Machine-learning estimates, not calculations

HfO2 [Pca21], F on O's site next to Fe on Hf's site / estimated HSE06 / pair binding energy for F_O[+] + Fe_Hf[0] -> (F_O-Fe_Hf)[+] (energy cost of separating the pair) 0.21 eV